Machine-learning estimates, not calculations

estimated r²SCAN+rVV10 predicts that Pnma Pt2Ge3(100) on P-62m CaAgP(0001) (remark: this method failed a lab check: work of separation) has a work of separation W_sep of 1.58 J/m².
estimated r²SCAN+rVV10 gives Pm-3m YMg(110) on Fm-3m TaC(100) a work of separation W_sep of 2.62 J/m².
estimated r²SCAN+rVV10 predicts that cubic Ir(111) on orthorhombic GeSe(100) (remark: this method failed a lab check: work of separation) has a work of separation W_sep of 2.01 J/m².
estimated r²SCAN+rVV10 predicts that P-6m2 TaN(10-10) on Cmcm CaTi2O4(010) has a work of separation W_sep of 2.27 J/m².
estimated r²SCAN+rVV10 gives trigonal Ta2C(10-10) on cubic Co2MnSi(111) a work of separation W_sep of 5.17 J/m².
estimated r²SCAN+rVV10 gives Pm-3n Nb3Sn(100) on Fm-3m NdSe(100) a work of separation W_sep of 1.82 J/m².
estimated r²SCAN+rVV10 predicts that t-HfO2(100) on orthorhombic Sr2PdO3(001) has a work of separation W_sep of 1.78 J/m².
estimated r²SCAN+rVV10 gives cubic ScAs(100) on monoclinic CoGe(001) a work of separation W_sep of 2.54 J/m².
estimated r²SCAN+rVV10 gives tetragonal Pd4S(110) on CsCl-type TiRe(110) a work of separation W_sep of 4.87 J/m².
estimated r²SCAN+rVV10 gives F-43m BN(110) on Pnma Sb2S3(100) a work of separation W_sep of 0.45 J/m².
estimated r²SCAN+rVV10 gives Cu(001) on MoSi2(110) (molybdenum disilicide structure) (remark: this method has passed no lab check, and failed one on pairs that react) a work of separation W_sep of 3.32 J/m².
estimated r²SCAN+rVV10 predicts that cubic TaN(100) on rhombohedral Bi4Se3(0001) has a work of separation W_sep of 1.24 J/m².
estimated r²SCAN+rVV10 predicts that Fdd2 Au2O3(110) on R-3 BiI3(01-12) has a work of separation W_sep of 1.2 J/m².
estimated r²SCAN+rVV10 gives monoclinic MnPS3(001) on zircon TbVO4(110) a work of separation W_sep of 0.37 J/m².
estimated r²SCAN+rVV10 gives W5Si3-type V5Si3(100) on orthorhombic VB(010) a work of separation W_sep of 4.97 J/m².
estimated r²SCAN+rVV10 predicts that I41md NbAs(001) on Im-3m V(110) has a work of separation W_sep of 4.89 J/m².
estimated r²SCAN+rVV10 predicts that Re(0001) on MoSi2(110) (molybdenum disilicide structure) (remark: this method has passed no lab check, and failed one on pairs that react) has a work of separation W_sep of 4.69 J/m².
estimated r²SCAN+rVV10 gives tetragonal Ta2Se(001) on hexagonal Mg(0001) a work of separation W_sep of 0.58 J/m².
estimated r²SCAN+rVV10 predicts that P-AuBr(001) on hexagonal CdSe(10-10) has a work of separation W_sep of 0.23 J/m².
estimated r²SCAN+rVV10 predicts that Pm-3m TiRu(100) on F-43m AlP(100) (remark: this method failed a lab check: work of separation) has a work of separation W_sep of 3.36 J/m².
estimated r²SCAN+rVV10 gives hexagonal Ti2AlC(0001) on rutile-type RuO2(100) a work of separation W_sep of 5.5 J/m².
estimated r²SCAN+rVV10 gives tetragonal Ti5Se4(100) on orthorhombic Ca2Sn(100) (remark: this method failed a lab check: work of separation) a work of separation W_sep of 1.06 J/m².
estimated r²SCAN+rVV10 gives half-Heusler TaRuSb(110) on half-Heusler TmNiSb(110) a work of separation W_sep of 3.68 J/m².
estimated r²SCAN+rVV10 predicts that body-centered cubic Ra(110) on cubic TmAu(110) has a work of separation W_sep of 1.31 J/m².
estimated r²SCAN+rVV10 gives cubic Sc3InN(110) on tetragonal TaMoN(001) a work of separation W_sep of 1.77 J/m².
estimated r²SCAN+rVV10 gives body-centered cubic Ta(110) on tetragonal TaP(103) a work of separation W_sep of 4.36 J/m².
estimated r²SCAN+rVV10 predicts that face-centered cubic Al(110) on hexagonal Tc(0001) has a work of separation W_sep of 3.51 J/m².
estimated r²SCAN+rVV10 gives trigonal BaMg2Sb2(10-11) on cubic KBr(100) a work of separation W_sep of 0.42 J/m².
estimated r²SCAN+rVV10 predicts that cubic HfN(100) on cubic Pd3Sn(100) has a work of separation W_sep of 3.32 J/m².
estimated r²SCAN+rVV10 predicts that cubic NbC(100) on rhombohedral BaGeF6(01-12) (remark: this method failed a lab check: work of separation) has a work of separation W_sep of 0.8 J/m².
estimated r²SCAN+rVV10 predicts that orthorhombic GeSe(100) on rhombohedral MgAl2Se4(0001) has a work of separation W_sep of 0.27 J/m².
estimated r²SCAN+rVV10 gives cubic Ba3SnO(110) on orthorhombic K2SO4(001) (remark: this method failed a lab check: work of separation) a work of separation W_sep of 0.88 J/m².